Estimates from a network trained on simulations for real and hypothetical materials (not simulated directly):

NaMgScTeSe2 [Imm2] (temperature: 300) was studied in ML-r²SCAN, where its r2SCAN-BTE orientationally averaged lattice thermal conductivity at room temperature in the isotopically pure limit equals 2.5 W/(m·K).
Within ML-r2SCAN+U, RbMnF4 [C2/c] (absolute temperature 300 K) is found to have a lattice thermal conductivity without isotope scattering of 1.2 W/(m·K).
Within ML-r2SCAN+rVV10, BaAsSeS8 [C2/m] (at 300 K) is found to have a lattice thermal conductivity without isotope scattering of 0.7 W/(m·K).
Within ML-r²SCAN, Cs3ErV7Cu21Te17Se14 [Pc] (at 300 K) is found to have a lattice thermal conductivity without isotope scattering of 0.6 W/(m·K).
Na2CeCu2Ag2Se4S [C2/c] (absolute temperature 300 K) was studied in ML-r2SCAN+rVV10, where its lattice thermal conductivity without isotope scattering equals 0.8 W/(m·K).
ScSbSe [P213] was studied in ML-r2SCAN+rVV10, where its r2SCAN-BTE orientationally averaged lattice thermal conductivity at room temperature in the isotopically pure limit equals 4 W/(m·K).
Within ML-r2SCAN+rVV10, Hg2Si2SbAs3 [C2] is found to have a r2SCAN-BTE orientationally averaged lattice thermal conductivity at room temperature in the isotopically pure limit of 1.1 W/(m·K).
Within ML-r²SCAN, CdAs2 (cadmium diarsenide) [I4122] is found to have a r2SCAN-BTE orientationally averaged lattice thermal conductivity at room temperature in the isotopically pure limit of 3 W/(m·K).